Calculated results with some random noise added

approximate HSE06 gives Mg replacing Hf neighboring In replacing Hf in baddeleyite-type HfO2 (remark: the host may rearrange around In_Hf–Mg_Hf(+2); the host may rearrange around In_Hf(+1); the host may rearrange around Mg_Hf(+1)) a complex binding energy for In_Hf^+ + Mg_Hf^+ -> (In_Hf–Mg_Hf)^2+ (isolated defects minus complex) of 0.71 eV.

approximate HSE06 gives N at an interstitial site neighboring O replacing C in 4H-SiC [P6_3mc] (remark: O_C–N_i(+1) can rearrange into a lower defect; O_C–N_i(0) can rearrange into a lower defect; O_C–N_i can rearrange into a lower defect) a (+/0) donor level above the valence band of 2.39 eV.